# Output of a DFT surrogate for materials that may not exist

| compound | symmetry | system | functional | remark | result |
|---|---|---|---|---|---|
| PbS₂ | I4/mcm | pair of Pb_S and S_Pb antisite defects, charge: 0 | ML-r2SCAN+rVV10 | - | energy to exchange two nearby atoms 2.80 eV |
| monolayer MoSi₂N₄/Ti₂CCl₂ | - | - | ML-r2SCAN+rVV10 with HSE06 band edges | this method failed a lab check | electron barrier 1.36 eV |
| NaBr(100) (Fm3̄m)/SrMg₂N₂(101̄1) (P3̄m1) junction | - | - | ML-r2SCAN+rVV10 | this method failed a lab check | work of separation 0.35 J/m² |
| Zn2PtO4 | Imma | - | ML-r2SCAN | without LO-TO splitting | top optical phonon 651 cm⁻¹ |
| Bi₄Te₃O₃ | Pmc2₁ | - | ML-DD-r2SCANH with spin-orbit coupling | - | predicted band gap 0.70 eV |
| CoFeO(PO₄) | Pnma | (101) surface plane, from the bulk band edges | ML-r2SCAN+U | - | ionization potential 7.12 eV |
| Ta5Ga2Sn | I4/mcm | (101) surface | ML-r2SCAN | - | work function 4.21 eV |
| Zn₂InSnRh₄ | R3m | - | ML-PBEsol | - | energy of formation -0.42 eV per atom |
| melt-quenched amorphous Ge₇As₉Te₈₄ | - | - | ML-r2SCAN+rVV10 | a learned potential made the glass | density 5.57 g/cm³ |
| Na2BaTa2O7 | I4/mmm | - | ML-r2SCAN | - | mean electron mass 0.48 electron masses |
| IrNiGa2Be4 | I4/mmm | (001) surface | ML-r2SCAN | - | work function 4.08 eV |
| GaN(100) (F4̄3m)/ScPdSb(110) (F4̄3m) junction | - | - | ML-r2SCAN+rVV10 | this method failed a lab check | work of separation 2.97 J/m² |
| Sr2Tm3Ru2 | C2/c | (110) surface | ML-PBEsol | - | work function 2.57 eV |
| Mg2CoH5 | P4/nmm | - | ML-HSE06 | - | predicted band gap 1.29 eV |
| monolayer SnO on Cu(100) | - | - | ML-r2SCAN+rVV10 | - | unrelaxed work of separation 1.24 J/m² |
| Nb₄Ga₃CoNi₃As | Fmmm | (111) surface plane | ML-r2SCAN | - | work function 4.25 eV |
| Ce₃ZnAlS₇ | P1̄ | evaluated at temperature T = 300 K | ML-r2SCAN | - | isotopically pure lattice thermal conductivity 1.20 W/(m K) |
| VPt | P63/mmc | (0001) surface | ML-r2SCAN | - | surface energy 2.01 J/m² |
| KTa₂O₆ | Fd3̄m | (110) surface plane | ML-r2SCAN | - | surface energy 0.65 J/m² |
| Y2Tc3Te3O18 | R32 | - | ML-r2SCAN+rVV10 | - | bulk modulus 69 GPa |
| Y₂HfGe₃N₆ | Cmce | - | ML-HSE06 | - | predicted band gap 1.11 eV |
| a-Pd₈₉P₁₁ | - | - | ML-r2SCAN | a learned potential made the glass | formation energy -0.23 eV/atom |
| Ti3Au5 | P4/mmm | (113) surface | ML-r2SCAN | - | surface energy 1.54 J/m² |
| FrCsBiSbO₄ | C2/c | - | ML-DD-r2SCANH with spin-orbit coupling | - | predicted band gap 4.63 eV |